Estimates, from a fitted model

# ML-estimated band gap [eV]; ML-estimated polycrystalline bulk modulus [gigapascals]; ML-estimated low-frequency dielectric constant; ML-estimated mean atomic volume [Å³]
AgHg0.4Zn1.6GaSe4 | 1.48 57 10.5 23.9
hexagonal CsCdCO3Cl (P-6m2) | 4.72 47.6 10.4 18.25
In0.89Ni0.11TaO4 | 4.50 204 23.4 11.86
CdAg2Br4 | 3.08 19.3 7.4 28.4
Ba2Hg0.01Zn0.19B2Se5.2 | 2.59 28.5 9.9 26.7
Fe0.2Al1.8O3 | 4.18 226 10.7 9.25
Ba2NCl | 2.01 43.2 28.1 27.5
RbPb2Cl0.29Br4.71 | 3.50 15.2 24.6 32.2
PbTe0.9Se0.1 | 0.26 42.0 380 32.8
Tm2Zr2O7 | 4.79 169 34.1 12.87
Pd(BrO3)2 | 1.83 19.6 5.8 15.00
Li0.94Na0.06H2BrO | 5.95 24.0 8.3 13.27
Rb9Bi13Se24 | 0.81 33.2 48.1 31.9
BaCa2TeO6 | 4.18 115 14.7 14.24
CsTiAg2O6 | 1.94 53 12.3 16.33
NdPO3 | 5.11 105 13.0 13.44
Sr2NiAs2 | 0.38 52 15.7 25.0
Ba2YAlTe5 | 1.46 32.3 14.9 35.0
Sm1.98Y0.02S3 | 2.62 84 20.3 22.7
Gd0.05Lu0.95LaO3 | 5.62 153 27.5 14.76
Zn0.6Hg0.4Te | 0.86 45.8 13.8 30.0
Ga4Bi3S10 | 1.84 33.9 21.9 23.8
Rb6In6Sn2Se22Si3 | 2.30 19.6 9.2 31.2
Hf4GeP4S12 | 1.89 34.7 13.6 22.5
AgHoGeS4 | 2.54 53 12.4 22.0
CsPb0.92Ba0.08CO3Cl | 4.07 24.4 15.0 20.9
Te0.4S0.6 | 1.69 15.8 16.7 27.0
Sr2TaSb3 | 0.48 41.4 17.2 31.8
CsVWO6 | 2.72 56 15.8 16.26
BiSeCl0.59I0.41 | 1.33 26.4 39.2 29.4
NaVCu3Te4 | 0.96 27.6 9.7 25.8
CeV2SO9 | 2.27 66 9.5 13.46